orthorhombic U8Mn5Zn15Fe12 (Ibam) / ML-DFT-r2SCAN (remark: probably metallic, and in good metals electrons carry most of the heat) / minimum lattice thermal conductivity: 0.754 W/m·K
rhombohedral Mn2BiTe (R-3m) / ML-r²SCAN+rVV10 (remark: probably metallic, and in good metals electrons carry most of the heat) / minimum lattice thermal conductivity: 0.435 W/m·K
AgHgSe2 (R-3m) / ML-r²SCAN+rVV10 (remark: probably metallic, and in good metals electrons carry most of the heat) / minimum lattice thermal conductivity: 0.422 W/m·K
cubic Mg7CuAg3Pt (Im-3m) / ML-DFT-r2SCAN (remark: probably metallic, and in good metals electrons carry most of the heat) / minimum lattice thermal conductivity: 0.720 W/m·K